ML-r2SCAN+rVV10 predicts that glassy S$_{67}$Sc$_{33}$ (remark: a learned potential made the glass) has a ΔE$_f$ of -1.7 eV atom⁻¹.

ML-LDA gives ScMg$_4$In (F$\bar{4}$3m) a bulk modulus B of 51 GPa.

ML-r2SCAN+rVV10 and PBEsol+U gives CsAg₈TeAu₇Se₇ (P1) an electronic dielectric constant of 10.

ML-r2SCAN+rVV10 predicts that the 1L GaSe/Fe(110) interface has an ideal work of separation (unrelaxed) of 1.1 J m-2.

ML-r2SCAN predicts that a neutral vacant vanadium site in V$_{33}$GeGa$_{14}$ (F222) (under vanadium-rich conditions) has a defect formation energy of 0.7 eV.

ML-r2SCAN gives BaSc$_2$CuO$_5$ (Pnma) a CBM effective mass of 13 mₑ.

ML-r2SCAN predicts that chromium in palladium at 650 K has a GB segregation free energy of -0.1 eV.

ML-r2SCAN+rVV10 predicts that glassy B$_2$O$_3$-SiO$_2$-Y$_2$O$_3$ (molar ratio 64.3:26.1:9.6) (remark: a learned potential made the glass) has an E-modulus of 46 GPa.

ML-r2SCAN gives melt-quenched amorphous W$_{43}$Co$_{22}$P$_{19}$B$_{16}$ (remark: a learned potential made the glass) a mass density ρ$_m$ of 13.1 g/cm3.

ML-r2SCAN predicts that ScNi2Si3 (I4/mmm) has a bulk resistivity at room temperature of 26 micro-ohm cm.

ML-r2SCAN predicts that the (001) facet of HoWO$_4$F (C2/m) (from the bulk band edges) (remark: 4f levels left out) has a VBM depth below vacuum of 9.3 eV.

ML-r2SCAN+U and HSE06 predicts that La$_3$V$_2$Co$_6$F$_{29}$ (P2$_1$2$_1$2$_1$) has a total (electronic + ionic) dielectric constant of 8.

ML-r2SCAN with HSE06 band edges predicts that a H interstitial defect in potassium carbonate (K$_2$CO$_3$) (C2/c) (remark: further charges may be stable) has a (0/+) level relative to the valence band maximum of 3.1 eV.

ML-r2SCAN+rVV10 predicts that ZrSi$_3$SnSe$_{12}$ (F$\bar{4}$3m) (temperature: 300) has a κ$_L$ (avg., isotopically pure, 300 K, r2SCAN-BTE) of 0.7 W/(m·K).

ML-HSE06 predicts that SrTa2O3(PO4)2 (C2/c) has an electronic dielectric constant of 3.3.

ML-r2SCAN predicts that a neutral vacant N site in Sr$_2$RuPdN (P4/mmm) (under nitrogen-rich conditions) has a defect formation energy of 3.2 eV.

ML-r2SCAN+rVV10 gives In(101) on LaGaO3(120) (orthorhombic perovskite structure) (remark: this method failed a lab check) a work of separation of 0.7 J m-2.

ML-r2SCAN with HSE06 band edges gives the Rh$_2$Sn/AlN(10$\bar{1}$0) interface (remark: this method failed a lab check) an n-type Schottky barrier of 3.2 eV.

an ML model of a dielectric-dependent hybrid with spin–orbit coupling predicts that YScO$_3$/CaHfO$_3$, pseudomorphic on SrTiO$_3$(001) (remark: this method failed a lab check) has a VBO (YScO$_3$ − CaHfO$_3$) of 0.5 eV.

ML-r2SCAN+rVV10 with HSE06 band edges predicts that F$\bar{4}$3m GaSb(100) covered by P$\bar{6}$c2 BaTiSi$_3$O$_9$(0001), fit 2 has a VBO (BaTiSi$_3$O$_9$ − GaSb) of -3.6 eV.

ML-r2SCAN+rVV10 gives a film of P4$_2$/mnm NiF$_2$(110) on I4/m Ba$_2$CaWO$_6$(101) (remark: this method failed a lab check) a work of separation of 1.0 J m-2.

ML-r2SCAN, quasi-harmonic to first order predicts that TbBeB$_3$O$_7$ (Pc) has an average linear CTE at room temperature (r2SCAN) of 6 ppm/°C.

ML-r2SCAN+rVV10 gives glassy Ga$_2$O$_3$-Ta$_2$O$_5$-SiO$_2$ (molar ratio 60.7:17.9:21.4) (remark: a learned potential made the glass) a mass density ρ$_m$ of 5.4 g/cm3.

ML-r2SCAN+rVV10 gives Ge$_8$H$_{10}$N$_2$O$_3$ (Cc) a CBM effective mass of 1.6 mₑ.